ML estimates for possibly hypothetical materials (not simulated directly):

Crystal & Symmetry & Theory & Normal-incidence reflectivity from ε∞ \\
\hline
Ca3As3N7 & P2/c & ML-HSE06 hybrid DFT & 0.13 \\